Machine-learning estimates, not calculations

Crystal & Theory & Remark & Separation work [J m-2] \\
\hline
P-3m1 CaMg2Bi2(0001) on Fddd RuAl2(001) & ML-predicted r2SCAN+rVV10 & - & 1.53 \\
monoclinic MgMoO4 (110)/trigonal CaZn2P2 (0001) interface & ML-predicted r2SCAN+rVV10 & - & 0.45 \\
Fm-3m Co2FeAl(100) on Pm-3m PbTiO3(110) & ML-predicted r2SCAN+rVV10 & this method failed a lab check: work of separation & 1.96 \\
cubic C (100)/hexagonal InN (10-10) interface & ML-predicted r2SCAN+rVV10 & - & 2.89 \\